Rough figures, taken from calculations and perturbed at random

We ran approximate HSE06 on a nearest-neighbor pair of substitutional Si on the Hf sublattice and an Al atom occupying a Hf site in HfO2 in Pca21 and found that its binding energy of the complex formed via Al_Hf(-1) + Si_Hf(-2) → Al_Hf–Si_Hf(-3) is 0.59 eV.
When the +2 state of diffusing Pd interstitials in Al2O3 (corundum, unpaired electrons: 2) is calculated with approximate r2SCAN (remark: If the spin changes on the way, to 0 unpaired electrons, the barrier in r2SCAN could be as low as 2.42 eV; If the spin changes on the way, to 0 unpaired electrons, the barrier in HSE06 could be as low as 2.41 eV), the energy barrier for diffusion (excluding formation) (in all three dimensions) is 2.8 eV.